Properties predicted by machine learning for known or invented materials:

Calculations on CdZnTeSe (space group Cc) with ML-r2SCAN+rVV10 yield an electron effective mass m* of 0.11 mₑ.